Surrogate-model predictions for materials that may not exist

ML-r2SCAN gives PdCuC (P63/mmc) a formation enthalpy of 0.25 eV per atom.

ML-r2SCAN gives rhombohedral Co8NbY3 (R3m) a predicted energy gap of 0.00 eV.

ML-HSE06 predicts that monoclinic CuPt2Sb6 (P21/m) has a predicted energy gap of 0.00 eV.

ML-r²SCAN+U predicts that V_Mn (q = 0) in cubic Tb2MnO4 (Fd-3m) (at the Mn-rich extreme) has an energy of formation of 4.78 eV.